Machine-learning estimates, not calculations

Task: estimate the ML-estimated r²SCAN+rVV10 result for Pm-3m HfIr3(100) on R-3m SrZrN2(10-14) (remark: this method failed a lab check: work of separation).
Answer: work of separation 2.08 J/m²

Task: estimate the ML-estimated r²SCAN+rVV10 result for Im-3m Fe(110) on P42/mnm MgTa2O6(100) (remark: this method failed a lab check: work of separation).
Answer: work of separation 1.7 J/m²

Q: What does ML-estimated r²SCAN+rVV10 give for an In(110)/Ca₃BiN(100) stack (remark: this method failed a lab check: work of separation)?
A: The work of separation is 1.32 J/m².

Q: What does ML-estimated r²SCAN+rVV10 give for a TaN(112̄0) [P6̄m2]/Cs₂ZrCl₆(110) stack (remark: this method failed a lab check: work of separation)?
A: The work of separation is 0.66 J/m².

Q: What does ML-estimated r²SCAN+rVV10 give for a LuIr₂(111)/Ra(110) stack?
A: The work of separation is 2.42 J/m².

Q: What does ML-estimated r²SCAN+rVV10 give for a LaZn(100)/HgIn(101̄4) stack?
A: The work of separation is 2.14 J/m².

Q: What does ML-estimated r²SCAN+rVV10 give for a LaMg(110)/SrTiN₂(001) stack (remark: this method failed a lab check: work of separation)?
A: The work of separation is 0.9 J/m².

Task: estimate the ML-estimated r²SCAN+rVV10 result for Pbca HfO2(010) on Fm-3m RbI(110).
Answer: work of separation 0.53 J/m²

Q: What does ML-estimated r²SCAN+rVV10 give for a ThRh₃(100)/ZrIr₃(100) stack?
A: The work of separation is 6.33 J/m².

Q: What does ML-estimated r²SCAN+rVV10 give for a ScPt(110)/SnO₂(110) stack (remark: this method failed a lab check: work of separation)?
A: The work of separation is 2.36 J/m².

Task: estimate the ML-estimated r²SCAN+rVV10 result for a cubic GeTe(100)/TlAsS₂(001) stack.
Answer: work of separation 0.35 J/m²

Q: What does ML-estimated r²SCAN+rVV10 give for a Cu(100)/PbSe(111) stack (remark: this method failed a lab check: work of separation)?
A: The work of separation is 0.79 J/m².

Q: What does ML-estimated r²SCAN+rVV10 give for P6222 NbGe2(10-10) on Ibam Ba2ZnBi2(010) (remark: this method failed a lab check: work of separation)?
A: The work of separation is 1.15 J/m².

Task: estimate the ML-estimated r²SCAN+rVV10 result for a NbB(111)/BaHCl(001) stack (remark: this method failed a lab check: work of separation).
Answer: work of separation 0.7 J/m²

Task: estimate the ML-estimated r²SCAN+rVV10 result for a ZrSi(001)/GdNbO₄(110) stack (remark: this method failed a lab check: work of separation).
Answer: work of separation 1.41 J/m²

Task: estimate the ML-estimated r²SCAN+rVV10 result for a Cu(100)/Ti₆O(0001) stack.
Answer: work of separation 4.29 J/m²